Surrogate-model predictions

Q: What does surrogate hybrid DFT (HSE06) give for the B-N pair (B_C–N_i) in 4H-silicon carbide?
A: The binding energy (positive if they attract) (B_C(-1) + N_i(-1) → B_C–N_i(-2)) is -0.34 eV.